Estimated by a model fitted to DFT

hexagonal Hf(10-11) deposited on tetragonal BaTe3(100) by ML-estimated r²SCAN+rVV10 (remark: this method failed a lab check: work of separation) → work of separation 2.88 J/m2
cubic BaNbO3(100) deposited on tetragonal Pt2Si(101) by ML-estimated r²SCAN+rVV10 → work of separation 1.78 J/m2
R-3m MoB2(10-11) on I-42d AgGaTe2(101) by ML-estimated r²SCAN+rVV10 (remark: this method failed a lab check: work of separation) → work of separation 2.08 J/m2
cubic SrPd2(100) deposited on TiO2(100) (P4_2/mnm) by ML-estimated r²SCAN+rVV10 (remark: this method failed a lab check: work of separation) → work of separation 1.22 J/m2
cubic KBr(100) deposited on cubic CaSe(100) by ML-estimated r²SCAN+rVV10 → work of separation 0.23 J/m2
orthorhombic ZrSi(010) deposited on tetragonal Pt2Si(101) by ML-estimated r²SCAN+rVV10 → work of separation 2.82 J/m2
C2/m Al2O3(100) on Pna21 BiInO3(100) by ML-estimated r²SCAN+rVV10 → work of separation 1.03 J/m2
rhombohedral NaHoS2(0001) deposited on trigonal CaMg2Sb2(0001) by ML-estimated r²SCAN+rVV10 → work of separation 0.67 J/m2
V(110) on an Y2SiO5(−111) (X2 oxyorthosilicate structure) substrate by ML-estimated r²SCAN+rVV10 (remark: this method failed a lab check: a work of adhesion's change between two substrates) → work of separation 1.59 J/m2
tetragonal Co2B(211) deposited on TiSi2(010) (Cmcm) by ML-estimated r²SCAN+rVV10 → work of separation 4.22 J/m2
P63/mmc Ti(0001) on Fm-3m NiSi2(111) by ML-estimated r²SCAN+rVV10 → work of separation 4 J/m2
cubic Cu(100) deposited on tetragonal TaMoN(001) by ML-estimated r²SCAN+rVV10 → work of separation 2.13 J/m2
Cmcm VB(010) on Cmcm CaAg(010) by ML-estimated r²SCAN+rVV10 → work of separation 2.16 J/m2
cubic MgTe2(100) deposited on cubic Mg2Sn(110) by ML-estimated r²SCAN+rVV10 → work of separation 0.69 J/m2
K(110) on an Al2SiO5(001) (andalusite structure) substrate by ML-estimated r²SCAN+rVV10 (remark: this method failed a lab check: a work of adhesion's change between two substrates) → work of separation 0.74 J/m2
Im-3m Na(111) on Fm-3m TaN(100) by ML-estimated r²SCAN+rVV10 → work of separation 0.64 J/m2
C2/m Pt3Si(110) on Pn-3m SiC2N4(100) by ML-estimated r²SCAN+rVV10 (remark: this method failed a lab check: work of separation) → work of separation 0.84 J/m2
tetragonal MoB(001) deposited on hexagonal BaAg5(10-10) by ML-estimated r²SCAN+rVV10 → work of separation 1.97 J/m2
cubic CdTe(110) deposited on rhombohedral CdCN2(11-20) by ML-estimated r²SCAN+rVV10 → work of separation 0.44 J/m2
tetragonal FePt(001) deposited on orthorhombic NiGe(101) by ML-estimated r²SCAN+rVV10 → work of separation 3.97 J/m2
cubic BeS(110) deposited on tetragonal NiSi3P4(102) by ML-estimated r²SCAN+rVV10 → work of separation 0.26 J/m2
cubic Au(110) deposited on monoclinic AlWO4(20-1) by ML-estimated r²SCAN+rVV10 (remark: this method failed a lab check: work of separation) → work of separation 0.78 J/m2
hexagonal ZrNi3(10-10) deposited on cubic GaAs(110) by ML-estimated r²SCAN+rVV10 (remark: this method failed a lab check: work of separation) → work of separation 2.51 J/m2
cubic PrCd(100) deposited on orthorhombic Ru5Si3(010) by ML-estimated r²SCAN+rVV10 → work of separation 3.81 J/m2